Calculated results with some random noise added

| formula | space group | system | method | E_bind for Fermi energy at mid-gap (positive means attraction) [eV] |
|---|---|---|---|---|
| HfO2 | Pca21 | Ti on Hf's site next to a vacancy of O | approximate HSE | 0.43 |